Surrogate-model predictions for possibly hypothetical materials

Compound & Symmetry & System & Method & Remark & Result \\
\hline
NiAuF6 & R-3 & - & ML-HSE & - & estimated bandgap 1.89 eV \\
Fd-3m Lu2Ti2O7(110) on P31c Si3N4(10-10) & - & - & ML-r2SCAN+rVV10 with HSE06 band edges & - & valence band step from Si₃N₄ to Lu₂Ti₂O₇ -1.88 eV \\
In2 N4 U1 & No. 227 & - & ML-GGA-PBEsol & - & K_0 188 GPa \\
NbCrN in contact with Si (110) & - & - & ML-r2SCAN with HSE06 band edges & this method failed a lab check & electron injection barrier 0.44 eV \\
Tl2Ga3Al3Te10 & R32 & - & ML-r²SCAN & - & ion-clamped dielectric constant 8.3 \\
As3 Cu3 K8 Ni1 P1 & No. 164 & (0001) face & an ML model of the study of adsorption in HSE06+D4 (starting from r2SCAN's structures) & - & adsorption energy ΔE_H calculated with HSE06+D4 -0.05 eV \\
1L InSe supported on HfN (100) & - & - & ML-r2SCAN+rVV10 with HSE06 band edges & this method failed a lab check & electron injection barrier 0.43 eV \\
Ba3Co2Pd4O6 & P-3m1 & (0001) surface & ML-r²SCAN & - & WF 2.49 eV \\
Au in the Ni matrix (T = 850 K) & - & - & ML-r²SCAN & - & grain-boundary segregation free energy ΔG_seg -0.59 eV \\
Mn2 Sb3 Te2 Ti3 & No. 148 & - & ML-HSE & - & estimated bandgap 0.00 eV \\
B2 Mo2 Ru1 & No. 128 & (100) face & ML-r²SCAN & - & WF 4.49 eV \\
O12 S3 Zn1 Zr1 & No. 161 & - & ML-HSE06, on the structure from r2SCAN & - & ε_∞ (HSE06) 2.54 \\
amorphous Ge–Si–Se (33 at.% Ge, 15 at.% Si and 52 at.% Se) & - & - & ML-r²SCAN & a learned potential made the glass & zero-frequency dielectric constant 13.9 \\
junction between β-AlGaO₃ and β-(AlₓIn₁₋ₓ)₂O₃ (x = 0.75), (−201) orientation, at the in-plane lattice constant of β-In₀.₂₅Ga₁.₇₅O₃ & - & - & an ML model of a dielectric-dependent hybrid + SOC & this method failed a lab check & valence band step from β-Al₁.₅In₀.₅O₃ to β-AlGaO₃ -0.01 eV \\
Ta15Ti6Cr10Si4S20N15 & R-3m & - & ML-GGA-PBEsol & - & electron-phonon resistivity at 300 K 91 micro-ohm cm \\
B4 Ga1 Ho1 & No. 191 & - & ML-r²SCAN & - & electron-phonon resistivity at 300 K 14.2 micro-ohm cm \\
amorphous Ga-La-O-N (cation ratio Ga:La = 56:44, N/(N+O) = 0.09) & - & - & ML-r²SCAN & a learned potential made the glass & estimated E_gap (incl. tail states) 3.18 eV \\
amorphous Mg51Si31Sc18 oxide & - & - & ML-r²SCAN & a learned potential made the glass & energy of formation -3.07 eV atom⁻¹ \\
amorphous Ti68Ni32 oxynitride with 15% N & - & - & ML-r2SCAN+rVV10 & a learned potential made the glass & mass density 4.43 g/cc \\
Sb(0001) on YAlO3(100) (orthorhombic perovskite structure) & - & - & ML-r2SCAN+rVV10 with HSE06 band edges & - & electron injection barrier 3.80 eV \\
Al1 Fe7 & No. 225 & - & ML-r²SCAN & - & K_0 167 GPa \\
bilayer LaCuP₂Se₆ & - & - & ML-r2SCAN+rVV10 & this method failed a lab check & interlayer separation energy 0.265 J/m² \\
1L GeSe supported on TiC (100) & - & - & ML-r2SCAN+rVV10 with HSE06 band edges & this method failed a lab check & electron injection barrier 1.25 eV \\
PrOF & R-3m & (0001) surface & ML-r²SCAN & 4f levels left out & ionization energy 6.20 eV \\
B4 Mg1 Te7 & No. 44 & - & ML-HSEsol & - & heat of formation -0.01 eV atom⁻¹ \\
lithium niobate & No. 118 & (110) face & ML-r²SCAN & - & surface energy γ 0.83 J/m² \\
Mn6 Ru1 Sn1 & No. 225 & - & ML-r²SCAN & - & modulus of rigidity (G) 57 GPa \\
YF₃ (101) [Pnma]/BaMoO₄ (001) [I4₁/a] heterointerface & - & - & ML-r2SCAN+rVV10 with HSE06 band edges & - & valence band step from BaMoO₄ to YF₃ -2.25 eV \\
amorphous GaAlZnSnOx (Ga:Al:Zn:Sn = 31:30:21:18) & - & - & ML-r²SCAN & a learned potential made the glass & zero-frequency dielectric constant 11.5 \\
MgSiN₂ (100) (β-NaFeO2 structure) covered by Au (111) & - & - & ML-r2SCAN+rVV10 with HSE06 band edges & - & electron injection barrier 3.67 eV \\
Si3 V3 Y2 & No. 193 & (10-11) face & ML-r²SCAN & - & WF 3.27 eV \\
junction between PbZrO₃ and BiGaO₃, (001) orientation, at the in-plane lattice constant of NdScO₃ & - & - & an ML model of a dielectric-dependent hybrid + SOC & this method failed a lab check & conduction band step from PbZrO₃ to BiGaO₃ -0.30 eV \\